Neural-network predictions for known or invented materials.

Within ML-r²SCAN+rVV10, monoclinic SrErF5 [C2/c] is found to have a bulk elastic modulus of 97 GPa.
Within ML-DFT-r2SCAN, the (10-11) face of hexagonal HfB2 (hafnium diboride) [P6/mmm] is found to have a H adsorption energy (r2SCAN) of -1.0 eV.
Sc4SiTi3 [I4/mmm] was studied in ML-DFT-PBEsol, where its bulk resistivity at room temperature equals 152 μΩ·cm.
monoclinic Lu3AlO6 [P21/m] was studied in ML-DFT-HSE06, where its ε∞ equals 3.6.
Within ML-r²SCAN with HSE06's shift, amorphous Nb26S20Se54 (remark: a learned potential made the glass; this method failed a lab check) is found to have a predicted Tauc gap energy ET of 1.6 eV.
triclinic AlTi3N5 [P-1] was studied in ML-DFT-r2SCAN, where its bulk elastic modulus equals 240 GPa.
O-terminated diamond(111) with a NbH2 overlayer was studied in ML-r²SCAN with HSE06 band edges (remark: this method failed a lab check), where its Schottky barrier to the conduction band equals 3.9 eV.
amorphous As37Ga10Se21Te32 was studied in ML-r²SCAN+rVV10 (remark: a learned potential made the glass), where its mass density equals 5.0 g/cm^3.
monoclinic Li4HgCdTi2S8 [Pm] was studied in ML-r²SCAN+rVV10, where its predicted electronic band gap equals 1.4 eV.
amorphous As8Ge30Te62 was studied in ML-r²SCAN with HSE06's shift (remark: a learned potential made the glass; this method failed a lab check), where its predicted Tauc gap energy ET equals 0.5 eV.
rhombohedral Ca2Ga(CN2)2N [R3m] was studied in ML-DFT-HSE06, where its ε∞ equals 3.6.
The (001) face of monoclinic SrSc2Cu2SiGe [C2/c] was studied in ML-DFT-r2SCAN, where its E_vac − EF equals 2.6 eV.
Within ML-DFT-r2SCAN, S at infinite dilution in β-calcium is found to have a solution energy relative to the elemental solute of -2.8 eV.
Hg8Cd3WTe12 [P321] was studied in ML-DFT-HSE06, where its predicted electronic band gap equals 0.1 eV.
Within ML-DFT-r2SCAN, orthorhombic LaPd3Al2 [Cmcm] is found to have a plasma energy ħω_p of 3.5 eV.
Within ML-DFT-r2SCAN, TiGa3GeC3 [Pc] (remark: without LO-TO splitting) is found to have a highest phonon wavenumber at q = 0 (without LO–TO splitting) of 803 cm⁻¹.
amorphous HfZrSiOxNy (Hf:Zr:Si = 63:23:14, O:N = 86:14) was studied in ML-DFT-r2SCAN (remark: a learned potential made the glass), where its εs equals 19.
Hf at infinite dilution in hexagonal Ti (titanium) [P63/mmc] was studied in ML-r²SCAN+rVV10, where its solution energy relative to the elemental solute equals 0.2 eV.
monoclinic BeAs2Cl [P21/c] was studied in ML-DFT-r2SCAN, where its shear elastic modulus equals 13 GPa.
Within an ML model of the study of adsorption in HSE06+D4 (starting from r²SCAN's structures), the (001) face of monoclinic Rh8Ga8I [C2/m] is found to have a HSE06+D4 adsorption energy of hydrogen of -0.3 eV.
amorphous N46Ni40B14 was studied in ML-DFT-r2SCAN (remark: a learned potential made the glass; the modulus is about 15% above a fully relaxed glass's), where its tensile modulus equals 102 GPa.
cubic CsAgGe2Cl6 [Pa-3] was studied in ML-r²SCAN+D4, where its bulk elastic modulus equals 13 GPa.
trigonal KNb6S8 [P-3] was studied in ML-r²SCAN+rVV10, where its predicted electronic band gap equals 0.0 eV.
monoclinic Sr5Ta2AgSb7 [C2/m] was studied in ML-r²SCAN+rVV10, where its plasma energy ħω_p equals 1.3 eV.